Formula & Theory & Remark & Electron barrier from the first layer into the second [eV] \\
\hline
GaAs$_{0.625}$Sb$_{0.375}$/Al$_{0.9375}$Ga$_{0.0625}$As$_{0.9375}$P$_{0.0625}$ on GaAs(001) & ML-HSE06+SOC & this method failed a lab check & -0.03 \\
Ge$_{0.875}$Sn$_{0.125}$/Si$_{0.71875}$Ge$_{0.21875}$Sn$_{0.0625}$ on Ge$_{0.9375}$Sn$_{0.0625}$(001) & ML-HSE06+SOC & this method failed a lab check & -0.34 \\
ZnSe/Al$_{0.6875}$Ga$_{0.3125}$As$_{0.75}$P$_{0.25}$ on In$_{0.25}$Ga$_{0.75}$As(110) & ML-HSE06+SOC & this method failed a lab check & 0.34 \\
AlAs$_{0.875}$Sb$_{0.125}$/Al$_{0.625}$Ga$_{0.375}$As$_{0.4375}$P$_{0.5625}$ on GaAs(001) & ML-HSE06+SOC & this method failed a lab check & -0.03 \\
InP/Cd$_{0.625}$Mg$_{0.375}$S$_{0.6875}$Se$_{0.25}$Te$_{0.0625}$ on In$_{0.875}$Al$_{0.125}$As(001) & ML-HSE06+SOC & this method failed a lab check & 0.23 \\
In0.25Ga0.75As0.3125Sb0.6875/Al0.0625Ga0.9375As0.6875Sb0.3125 on Al0.5625Ga0.4375Sb(001) & ML-HSE06+SOC & this method failed a lab check & -0.13 \\
InP/Hg$_{0.3125}$Cd$_{0.6875}$Se on In$_{0.125}$Al$_{0.875}$Sb(001) & ML-HSE06+SOC & this method failed a lab check & -0.43 \\
Si$_{0.28125}$Ge$_{0.71875}$/GaAs$_{0.1875}$P$_{0.8125}$ on GaP(001) & ML-HSE06+SOC & this method failed a lab check & 0.32 \\
Si0.9375Ge0.0625/Si0.59375Ge0.40625 on Si0.75Ge0.25(110) & ML-HSE06+SOC & this method failed a lab check & 0.17 \\
GaAs$_{0.9375}$P$_{0.0625}$/GaSb on GaSb(001) & ML-HSE06+SOC & this method failed a lab check & 0.75 \\
Al$_{0.8125}$Ga$_{0.1875}$As$_{0.75}$P$_{0.25}$/In$_{0.75}$Ga$_{0.25}$P on Ge(110) & ML-HSE06+SOC & this method failed a lab check & -0.16 \\
In$_{0.5625}$Al$_{0.25}$Ga$_{0.1875}$As/In$_{0.3125}$Ga$_{0.6875}$As$_{0.5}$P$_{0.5}$ on InP(001) & ML-HSE06+SOC & this method failed a lab check & 0.07 \\
In$_{0.375}$Al$_{0.625}$N/In$_{0.1875}$Ga$_{0.8125}$N on In$_{0.125}$Ga$_{0.875}$N(0001) & ML-HSE06+SOC & this method failed a lab check & -0.18 \\
In$_{0.375}$Al$_{0.5}$Ga$_{0.125}$P/Al$_{0.1875}$Ga$_{0.8125}$Sb on GaAs(001) & ML-HSE06+SOC & this method failed a lab check & 0.05 \\
In$_{0.8125}$Ga$_{0.1875}$As/AlAs on In$_{0.125}$Al$_{0.875}$Sb(001) & ML-HSE06+SOC & this method failed a lab check & 0.78 \\
Zn0.1875Cd0.8125Se/In0.8125Al0.125Ga0.0625As on InP(001) & ML-HSE06+SOC & this method failed a lab check & -0.04 \\
Si0.25Ge0.75/Si0.9375Sn0.0625 on Si0.75Ge0.25(001) & ML-HSE06+SOC & this method failed a lab check & -0.31 \\
In0.25Al0.75As0.6875Sb0.3125/In0.4375Al0.5625As on GaAs(110) & ML-HSE06+SOC & this method failed a lab check & 0.10 \\
CdS/In$_{0.125}$Al$_{0.875}$As$_{0.6875}$Sb$_{0.3125}$ on InP(110) & ML-HSE06+SOC & this method failed a lab check & 1.02 \\
In$_{0.125}$Ga$_{0.875}$As/Zn$_{0.25}$Mg$_{0.75}$S on InP(001) & ML-HSE06+SOC & this method failed a lab check & 0.87 \\
AlAs/Hg$_{0.0625}$Zn$_{0.9375}$Se$_{0.875}$Te$_{0.125}$ on GaP(001) & ML-HSE06+SOC & this method failed a lab check & 0.16 \\
In$_{0.5}$Ga$_{0.5}$As$_{0.5}$P$_{0.5}$/Al$_{0.4375}$Ga$_{0.5625}$As on GaAs(001) & ML-HSE06+SOC & this method failed a lab check & 0.47 \\
Zn$_{0.1875}$Mg$_{0.8125}$Se/MgS$_{0.4375}$Se$_{0.5625}$ on InP(110) & ML-HSE06+SOC & this method failed a lab check & 0.13 \\
MgS$_{0.875}$Se$_{0.125}$/Zn$_{0.5625}$Mg$_{0.4375}$S$_{0.0625}$Se$_{0.6875}$Te$_{0.25}$ on Zn$_{0.75}$Cd$_{0.25}$Se(001) & ML-HSE06+SOC & this method failed a lab check & -0.35 \\
In$_{0.25}$Ga$_{0.75}$As/In$_{0.5}$Al$_{0.5}$P on GaAs(001) & ML-HSE06+SOC & this method failed a lab check & 0.38 \\
Zn0.1875Cd0.8125Se/AlAs0.0625P0.9375 on InP(001) & ML-HSE06+SOC & this method failed a lab check & 0.36 \\
In$_{0.8125}$Al$_{0.1875}$As$_{0.6875}$P$_{0.3125}$/Cd$_{0.75}$Mg$_{0.25}$S on GaSb(001) & ML-HSE06+SOC & this method failed a lab check & 0.23 \\
GaN/Mg$_{0.375}$Zn$_{0.625}$O on ZnO(0001) & ML-HSE06+SOC & this method failed a lab check & 0.20 \\
GaP0.25Sb0.75/CdTe on Al0.6875Ga0.3125Sb(001) & ML-HSE06+SOC & this method failed a lab check & 0.33 \\
Hg$_{0.6875}$Zn$_{0.3125}$Te/Cd$_{0.5}$Mg$_{0.5}$Te on CdTe(001) & ML-HSE06+SOC & this method failed a lab check & 1.18 \\
GaAs0.75P0.25/In0.125Al0.5625Ga0.3125As0.375Sb0.625 on GaAs(001) & ML-HSE06+SOC & this method failed a lab check & 0.05 \\
In$_{0.3125}$Al$_{0.6875}$As$_{0.3125}$Sb$_{0.6875}$/GaAs$_{0.1875}$Sb$_{0.8125}$ on In$_{0.35}$Ga$_{0.65}$As(110) & ML-HSE06+SOC & this method failed a lab check & 0.00 \\